Values estimated by a neural network

When monolayer GaTe on As(0001) is calculated with ML-r²SCAN+rVV10, the Wad (unrelaxed) is 0.2 J/m^2.

We ran ML-r²SCAN+rVV10 on a Ta2Se contact to single-layer MoS2 and found that its Wad (unrelaxed) is 0.4 J/m^2.

When a NiSi2(111) contact to single-layer MoTe2 is calculated with ML-r²SCAN+rVV10, the Wad (unrelaxed) is 0.4 J/m^2.

When monolayer InSe on W(111) is calculated with ML-r²SCAN+rVV10, the Wad (unrelaxed) is 4.4 J/m^2.